Surrogate-model predictions

Crystal, Functional, Remark, Result
tetragonal MoO2(001)/BaTiF6(01-12) interface, surrogate r²SCAN+rVV10, this method failed a lab check: work of separation, work of separation per unit area 0.9 J m-2
fluorite-structured CeO2(110)–Ca(001) interface, surrogate r²SCAN+rVV10, this method failed a lab check: a work of adhesion's change between two substrates, interface separation energy 2.2 J m-2
IrGe4(0001)/TmIn3(111) interface, surrogate r²SCAN+rVV10, -, work of separation per unit area 2.2 J m-2
Zr(10-10)/Pr2O2Se(01-11) interface, surrogate r²SCAN+rVV10, this method failed a lab check: work of separation, work of separation per unit area 2 J m-2
TaON(100)/TiS3(001) interface, surrogate r²SCAN+rVV10, -, work of separation per unit area 0.3 J m-2
I4/mmm TiAl3(101) on I4/mmm NbGa3(112), surrogate r²SCAN+rVV10, -, work of separation per unit area 3 J m-2
FeCo(110)/CuGaSe2(110) interface, surrogate r²SCAN+rVV10, this method failed a lab check: work of separation, work of separation per unit area 1.9 J m-2
pseudobrookite-structured Ta3N5(011)–Pt(001) interface, surrogate r²SCAN+rVV10, this method failed its lab check, interface separation energy 2.3 J m-2
Pb(100)/RbH(100) interface, surrogate r²SCAN+rVV10, this method failed a lab check: work of separation, work of separation per unit area 0.4 J m-2
MoSi2(001)/SiO2(001) (P4_12_12) interface, surrogate r²SCAN+rVV10, this method failed a lab check: work of separation, work of separation per unit area 2 J m-2
Rh(111)/LaSb(100) interface, surrogate r²SCAN+rVV10, -, work of separation per unit area 2.7 J m-2
Immm Ti3B4(001) on I4/mcm TlSe(100), surrogate r²SCAN+rVV10, this method failed a lab check: work of separation, work of separation per unit area 2.3 J m-2
Nb(110)/V3B2(100) interface, surrogate r²SCAN+rVV10, -, work of separation per unit area 5.4 J m-2
TbZn(100)/LaSn3(111) interface, surrogate r²SCAN+rVV10, -, work of separation per unit area 2 J m-2
ζ-Fe2N-structured V2C(110)–CoAl(110) interface, surrogate r²SCAN+rVV10, "this method has passed no lab check, and failed one on pairs that react", interface separation energy 4 J m-2
BaAg2(011)/Cu2SnTe3(121) interface, surrogate r²SCAN+rVV10, -, work of separation per unit area 1.5 J m-2
TiH2(101)/SrCu2O2(100) interface, surrogate r²SCAN+rVV10, this method failed a lab check: work of separation, work of separation per unit area 1.2 J m-2
Li(100)/TaS2(0001) interface, surrogate r²SCAN+rVV10, -, work of separation per unit area 2.4 J m-2
In(101) on Ca-ended CaTiO3(010) (orthorhombic perovskite structure), surrogate r²SCAN+rVV10, this method failed a lab check: a work of adhesion's change between two substrates, interface separation energy 0.6 J m-2
NiGe(001)/Sr(10-11) interface, surrogate r²SCAN+rVV10, -, work of separation per unit area 2.1 J m-2
PrH2(111)/LaRh(010) interface, surrogate r²SCAN+rVV10, -, work of separation per unit area 1.1 J m-2
I4/mmm NbPd3(112) on Cmc21 Ca3Ti2O7(110), surrogate r²SCAN+rVV10, this method failed a lab check: work of separation, work of separation per unit area 1.5 J m-2
InS(010)/AlP(111)A interface, surrogate r²SCAN+rVV10, -, work of separation per unit area 1.5 J m-2
I4/mmm Sr3Ti2O7(001) on Cmc21 Bi2SiO5(100), surrogate r²SCAN+rVV10, -, work of separation per unit area 1.4 J m-2
BaPd(010)/SnS(100) interface, surrogate r²SCAN+rVV10, this method failed a lab check: work of separation, work of separation per unit area 0.7 J m-2
R-3m PtCoO2(11-20) on Fm-3m Pt(110), surrogate r²SCAN+rVV10, -, work of separation per unit area 2.7 J m-2
ScNi2(111)/PdHg(111) interface, surrogate r²SCAN+rVV10, -, work of separation per unit area 3.4 J m-2
P-6m2 NbN(10-10) on Fm-3m LiI(100), surrogate r²SCAN+rVV10, this method failed a lab check: work of separation, work of separation per unit area 0.4 J m-2
NdMg2(111)/Ti2InN(0001) interface, surrogate r²SCAN+rVV10, -, work of separation per unit area 2.9 J m-2
YbHg(110)/CsAu(110) interface, surrogate r²SCAN+rVV10, this method failed a lab check: work of separation, work of separation per unit area 1.1 J m-2
Im-3m K(100) on Pnma Sb2S3(100), surrogate r²SCAN+rVV10, this method failed a lab check: work of separation, work of separation per unit area 0.8 J m-2
TaNi3(100)/Nb5N6(10-12) interface, surrogate r²SCAN+rVV10, -, work of separation per unit area 3.1 J m-2